Surrogate-model predictions

At the estimated r2SCAN+rVV10 level, L21 Co$_{2}$FeGa(100) on top of orthorhombic OsAs$_{2}$(010) (remark: this method failed a lab check: work of separation) shows a work of separation of 2.79 J/m².
According to estimated r2SCAN+rVV10, R-3m Bi(0001) on I41md TaAs(103) has a work of separation of 0.67 J/m².
According to estimated r2SCAN+rVV10, NaCl-type NdTe(100) on top of α-V$_{3}$S(110) has a work of separation of 1.74 J/m².
According to estimated r2SCAN+rVV10, F-43m BeS(110) on P63/mmc InSe(0001) has a work of separation of 0.22 J/m².